A fitted model's guesses for possibly hypothetical materials (not calculations):

| compound | space group | case | method | remark | result |
|---|---|---|---|---|---|
| barium lead vanadium oxide (BaPbV2O7) | P21/c | Co_O, in the growth that favours it most | ML-r2SCAN with HSE06 band edges | further charges may be stable | energy of defect formation with the Fermi level at the gap centre 2.1 eV |
| GeI2Br | C2/m | I vacancy, in the growth that favours it most | ML-r2SCAN+rVV10 with HSE06 band edges | further charges may be stable | energy of defect formation with the Fermi level at the gap centre 1.2 eV |
| spinel sodium tungstate | - | H_i | an ML model of the study of a defect (r2SCAN, against HSE06's band edges) | further charges may be stable | defect formation energy at mid-gap under the most favorable growth conditions 1.5 eV |
| Sr3PbSeS3 | P4/mmm | Na_Pb | an ML model of the study of a defect (r2SCAN+rVV10, against HSE06's band edges) | further charges may be stable | defect formation energy at mid-gap under the most favorable growth conditions -0.4 eV |